Machine-learning estimates, not calculations

formula & symmetry & system & functional & remark & result \\
\hline
HfO2 & Pca21 & Au migration by the interstitial mechanism, polar orthorhombic, charge +2 & ML-estimated DFT (r2SCAN) & - & migration barrier 1.74 eV \\
4H-SiC & - & complex formed by interstitial Cl and a Mn substitutional on C & surrogate hybrid DFT (HSE06) & - & E_bind (positive means attraction) for Fermi level at the valence band maximum -0.3 eV \\
Si (elemental silicon) & - & Pd–Sn complex (Pd_Si–Sn_Si) & surrogate hybrid DFT (HSE06) & shallow levels aren't counted & ε(2+/+) − Ev 0.05 eV \\
monoclinic zirconium oxide & No. 14 & F–W complex (F_O–W_Zr) & ML-estimated hybrid DFT (HSE06) & shallow levels aren't counted & ε(3+/2+) − Ev 2.74 eV \\
θ-Al2O3 & C2/m & K on Al's site next to N on O's site & ML-hybrid DFT (HSE06) & shallow levels aren't counted & ε(+/0) − Ev 2.07 eV \\